Estimates, from a fitted model

Columns: ML-estimated band gap [eV]; ML-estimated melting point T_m [kelvin]
Cs3Bi0.18Sb1.82Br9 = 2.5, 943
TaMnS5 = 1.1, 1137
SrNa2SiO4 = 5.5, 1659
calcium bismuth aluminum oxide (Ca6Bi0.02Al6.98O16) = 6.0, 2093
titanium magnesium oxide (Ti0.96Mg0.04O2) = 3.2, 1989
TiSe1.96S0.04 = 0.08, 1406
YLi6B3S9 = 3.4, 1057
La3CuTe3.5SiS3.5 (P63) = 1.8, 1455
potassium hexabromohafnate = 3.9, 1002
Sn0.73In0.27Bi2Te4 = 0.26, 840
TmBi2Br0.25Cl0.75O4 = 2.5, 1449
As4S9 = 2.3, 543
Ba2Ag2AsN = 0.69, 1268
Li1.9K0.1EuGeS4 = 2.5, 1280
Na2.85Cs0.15PS4 = 3.7, 992
potassium indium sulfide (KIn5S8) = 2.2, 1226
Nb0.3Bi0.7O2 = 2.5, 1415
LaTaCO6 (Pnma) = 4.6, 1762
La4In0.98Cr0.02SbS9 = 2.0, 1507
strontium platinum manganese oxide (Sr2Pt0.75Mn0.25O4) = 1.5, 1878
praseodymium indium selenide (PrIn3Se6) = 1.0, 1255
indium tin arsenide (InSn3As5) = 0.50, 795
AlSb0.99N0.01 = 1.5, 1232
SbS2HO7 (Cmcm) = 4.8, 557